Rough figures, taken from calculations and perturbed at random

Formula; Space group; Case; Method; Remark; Result
ferroelectric orthorhombic HfO₂; -; tantalum atom occupying a hafnium lattice site complexed with a zirconium atom occupying a hafnium lattice site; approximate HSE06 hybrid DFT; some electrons of Ta_Hf(-3) may be the host's own; pairing energy (energy released on pairing) for Ta_Hf (q = -3) + Zr_Hf (q = 0) → (Ta_Hf–Zr_Hf) (q = -3) 0.45 eV
anatase (TiO₂); -; vacancy on the titanium sublattice complexed with a hydrogen interstitial defect; approximate HSE06 hybrid DFT; "the host may rearrange around v_Ti–H_i(+1); the host may rearrange around v_Ti(0)"; pairing energy (energy released on pairing) for Fermi level at the host's own trapped hole's level 0.82 eV
wurtzite GaN; P6₃mc; sulfur atom occupying a nitrogen lattice site complexed with a fluorine interstitial defect; approximate HSE06 hybrid DFT; F_i can rearrange into a lower defect; pairing energy (energy released on pairing) for neutral defects 2.95 eV
sinoite (Si₂N₂O); -; fluorine atom occupying an oxygen lattice site complexed with a vacancy on the silicon sublattice; approximate HSE06 hybrid DFT; "the host may rearrange around F_O–v_Si(+1); v_Si can rearrange into a lower defect"; pairing energy (energy released on pairing) for F_O (q = +1) + V_Si (q = 0) → (F_O–V_Si) (q = +1) 3.72 eV
sapphire (Al₂O₃); -; chlorine atom occupying an oxygen lattice site complexed with the oxygen self-interstitial; approximate HSE06 hybrid DFT; "Cl_O–O_i(+5) can rearrange into a lower defect; Cl_O–O_i(+5) has rearranged away from the named sites; Cl_O–O_i(+5) may not be converged; the host may rearrange around O_i(+2)"; pairing energy (energy released on pairing) for Cl_O (q = +1) + Oᵢ (q = +2) + 2 h⁺ → (Cl_O–Oᵢ) (q = +5) 0.46 eV
β-Ga2O3; C2/m; F on O's site next to N on O's site; approximate HSE06 hybrid DFT; -; pairing energy (energy released on pairing) for F_O (q = +1) + N_O (q = 0) → (F_O–N_O) (q = +1) 0.02 eV
quartz (SiO₂); P3₂21; aluminum atom occupying a silicon lattice site complexed with a hafnium atom occupying a silicon lattice site; approximate HSE06 hybrid DFT; -; pairing energy (energy released on pairing) for neutral defects -0.1 eV
hafnon (HfSiO₄); -; boron atom occupying a silicon lattice site complexed with a silicon-on-hafnium antisite defect; approximate HSE06 hybrid DFT; -; pairing energy (energy released on pairing) for neutral defects 1.41 eV
wurtzite ZnO; P63mc; Na on Zn's site next to Na on Zn's site; approximate HSE06 hybrid DFT; a level of Na_Zn may be missing; pairing energy (energy released on pairing) for EF at midgap -0.42 eV
diamond cubic Si; -; carbon at a substitutional site complexed with a lithium interstitial defect; approximate HSE06 hybrid DFT; -; pairing energy (energy released on pairing) for C_Si (q = 0) + Liᵢ (q = +1) → (C_Si–Liᵢ) (q = +1) -0.36 eV
baddeleyite (ZrO₂); -; calcium atom occupying a zirconium lattice site complexed with a tantalum atom occupying a zirconium lattice site; approximate HSE06 hybrid DFT; -; pairing energy (energy released on pairing) for Ca_Zr (q = -2) + Ta_Zr (q = +1) → (Ca_Zr–Ta_Zr) (q = -1) 0.88 eV
zinc-blende GaP; -; cadmium atom occupying a gallium lattice site complexed with a vacancy on the gallium sublattice; approximate HSE06 hybrid DFT; "Cd_Ga–v_Ga(0) can rearrange into a lower defect; the host may rearrange around Cd_Ga–v_Ga(0); Cd_Ga–v_Ga can rearrange into a lower defect; v_Ga can rearrange into a lower defect"; pairing energy (energy released on pairing) for Cd_Ga (q = -1) + V_Ga (q = 0) + h⁺ → (Cd_Ga–V_Ga) (q = 0) 2 eV
zircon (ZrSiO₄); -; oxygen–zirconium divacancy; approximate HSE06 hybrid DFT; "the host may rearrange around v_O–v_Zr(+3); v_O–v_Zr(+3) may not be converged; the host may rearrange around v_Zr(+1); a lower state of v_Zr(+1) may be missing"; pairing energy (energy released on pairing) for EF at the VBM 1.17 eV
zinc-blende InP; -; tin atom occupying an indium lattice site complexed with a tin atom occupying an indium lattice site; approximate HSE06 hybrid DFT; -; pairing energy (energy released on pairing) for neutral defects -0.87 eV
MgO; Fm-3m; magnesium–oxygen divacancy; approximate HSE06 hybrid DFT; -; pairing energy (energy released on pairing) for V_Mg (q = -2) + V_O (q = 0) → (V_Mg–V_O) (q = -2) 0 eV
4H-SiC; P6₃mc; chlorine atom occupying a carbon lattice site complexed with a nitrogen atom occupying a carbon lattice site; approximate HSE06 hybrid DFT; Cl_C–N_C(+4) may not be converged; pairing energy (energy released on pairing) for EF at the VBM -1.24 eV